Surrogate-model predictions

Formula & Functional & Remark & Work of separation [J/m²] \\
\hline
Pm-3m TiTc(100) on Im-3m V(111) & ML-estimated r2SCAN+rVV10 & - & 6.64 \\
K2NiF4-type Ba₂ZrS₄(001)/cubic ZnSe(100) stack & ML-estimated r2SCAN+rVV10 & - & 0.65 \\
face-centered cubic Au(111)/hexagonal SrPd₅(0001) stack & ML-estimated r2SCAN+rVV10 & - & 2.85 \\
cubic RuAl(100)/tetragonal WO₃(001) stack & ML-estimated r2SCAN+rVV10 & this method failed a lab check: work of separation & 1.59 \\
cubic VN(100)/cubic Laves phase LuIr₂(100) stack & ML-estimated r2SCAN+rVV10 & - & 2.48 \\
monoclinic Ta₂Se₃(10-1)/orthorhombic KO(010) stack & ML-estimated r2SCAN+rVV10 & this method failed a lab check: work of separation & 0.39 \\
rhombohedral RbLuO₂(0001)/α-GaGeTe(0001) stack & ML-estimated r2SCAN+rVV10 & - & 0.23 \\
cubic LaMg₂(100)/tetragonal MoSi₂(001) stack & ML-estimated r2SCAN+rVV10 & - & 2.85 \\
I4/mmm Pt2Si(101) on P63mc CdSe(11-20) & ML-estimated r2SCAN+rVV10 & this method failed a lab check: work of separation & 1.21 \\
Hf(0001) on Si-ended La2SiO5(010) (X1 oxyorthosilicate structure) & ML-estimated r2SCAN+rVV10 & this method failed a lab check: a work of adhesion's change between two substrates & 1.66 \\
cubic LaRh₂(110)/orthorhombic AlGaN₂(100) [wurtzite (11-20)] stack & ML-estimated r2SCAN+rVV10 & this method failed a lab check: work of separation & 2.15 \\
CsCl-type TiTc(100)/zinc-blende AgI(111)B stack & ML-estimated r2SCAN+rVV10 & this method failed a lab check: work of separation & 1.78 \\
hexagonal TaSi₂(10-11)/hexagonal SrPd₅(10-10) stack & ML-estimated r2SCAN+rVV10 & - & 4.18 \\
D8m W₅Si₃(100)/tetragonal TaAs(103) stack & ML-estimated r2SCAN+rVV10 & - & 2.31 \\
tetragonal Y₂BiO₂(101)/tetragonal W₂B(211) stack & ML-estimated r2SCAN+rVV10 & - & 1.85 \\
tetragonal Mo₂B(211)/cubic NiMnSb(100) stack & ML-estimated r2SCAN+rVV10 & - & 3.68 \\